* YInRe4Se6S4 (P2_1/c, monoclinic): ML-r²SCAN+rVV10 modulus of elasticity in shear 29 GPa
* amorphous As76Ti21La3 oxide: ML-r2SCAN (remark: a learned potential made the glass) formation energy -2.1 eV/atom
* YGaBi2Ru4O10 (I-42m, tetragonal): ML-r²SCAN+U+rVV10 formation energy -1.5 eV/atom
* InAs/Hg0.625Mg0.375Se0.75Te0.25 heterostructure, (001) orientation, at the in-plane lattice constant of GaSb: ML-HSE06 with spin–orbit coupling (remark: this method failed a lab check) CBM of Hg0.625Mg0.375Se0.75Te0.25 relative to InAs 0.1 eV
* a-WO3-ZnO-SiO2-SnO2 (molar ratio 27:28:27:18): ML-r²SCAN with HSE06's shift (remark: a learned potential made the glass; this method failed a lab check) predicted Tauc optical gap 4.2 eV
* a-As53S47: ML-r2SCAN (remark: a learned potential made the glass) ε(0) 10
* F-43m GaP(111)B on R-3 ZnGeO3(0001): ML-r²SCAN+rVV10 with HSE06 band edges VBM of GaP relative to ZnGeO3 2.9 eV
* Ti2NiBiAs2O5(100) slab (P1, triclinic): ML-r2SCAN surface energy σ 0.5 J/m2
* Gd2SnAu2I8 (Pbcm, orthorhombic): ML-r²SCAN+rVV10 effective mass of holes 1.2 m₀
* CsLaF4 (Pnma, orthorhombic), H_i, growth conditions most conducive to defect formation: ML-r²SCAN with HSE06 band edges (remark: further charges may be stable) defect formation energy E^f for a mid-gap Fermi level 1.2 eV
* MoCr22C6(210) slab (F-43m, cubic): ML-r2SCAN work function Φ 4.2 eV
* Ta7Ti2Sr2 (I-4, tetragonal): ML-r2SCAN ħω_p 2.3 eV